Surrogate-model predictions

HoHg(111) (Pm-3m)/WSi2(110) (I4/mmm) / ML-estimated r2SCAN+rVV10 / W_sep: 2.9 J/m^2
MoO3(100) (Pnma)/TaBO4(110) (I41/amd) / ML-estimated r2SCAN+rVV10 / W_sep: 0.3 J/m^2
Fddd Sc2Se3(001) on I-42d CuGaSe2(110) / ML-estimated r2SCAN+rVV10 / W_sep: 1 J/m^2
Ni3S2(10-11) (R32)/FeAl3Si2(001) (Pbcn) / ML-estimated r2SCAN+rVV10 / W_sep: 2.1 J/m^2
P42/m La2Pd2O5(110) on C2/c SrAl4O7(100) / ML-estimated r2SCAN+rVV10 / W_sep: 1.5 J/m^2
C(100) (Fd-3m)/Cu2HgSiTe4(110) (I-42m) / ML-estimated r2SCAN+rVV10 / W_sep: 1.6 J/m^2
Ru(10-10) (P63/mmc)/KN3(100) (I4/mcm) / ML-estimated r2SCAN+rVV10 (remark: this method failed a lab check: work of separation) / W_sep: 1 J/m^2
LaOBr(001) (P4/nmm)/CaZrO3(010) (Pnma) / ML-estimated r2SCAN+rVV10 / W_sep: 0.5 J/m^2
P42/m PdS(110) on P-43m Cu3VS4(110) / ML-estimated r2SCAN+rVV10 / W_sep: 0.7 J/m^2
Nb(110) (Im-3m)/Cu3TaTe4(100) (P-43m) / ML-estimated r2SCAN+rVV10 (remark: this method failed a lab check: work of separation) / W_sep: 1.6 J/m^2
Fm-3m BaF2(111) on I41/amd BaCu2O2(100) / ML-estimated r2SCAN+rVV10 / W_sep: 0.6 J/m^2
ZrSi2(010) (Cmcm)/Tb(0001) (P63/mmc) / ML-estimated r2SCAN+rVV10 / W_sep: 3.5 J/m^2
GaN(10-10) (P63mc)/NdAlO3(10-11) (R-3c) / ML-estimated r2SCAN+rVV10 / W_sep: 1.5 J/m^2
corundum-type Al2O3(01−12)/La(001) interface / ML-estimated r2SCAN+rVV10 (remark: this method failed a lab check: a work of adhesion's change between two substrates) / W_sep: 1.5 J/m^2
P-4m2 InGaP2(100) [zincblende (110)] on Pnma LaGaO3(100) / ML-estimated r2SCAN+rVV10 / W_sep: 1.4 J/m^2
NbN(100) (Fm-3m)/NaScO2(0001) (R-3m) / ML-estimated r2SCAN+rVV10 (remark: this method failed a lab check: work of separation) / W_sep: 0.4 J/m^2